Output of a DFT surrogate for materials that may not exist.

When amorphous Ge–As–Sb–Se (7 at.% Ge, 8 at.% As, 44 at.% Sb and 41 at.% Se) is calculated with ML-r2SCAN+rVV10 (remark: a learned potential made the glass), the modulus of elasticity in tension is 23.6 GPa.
When the ML SnSe2/ZrSiSe interface is calculated with ML-r2SCAN+rVV10 with HSE06 band edges (remark: this method failed a lab check), the electron barrier height is 0.21 eV.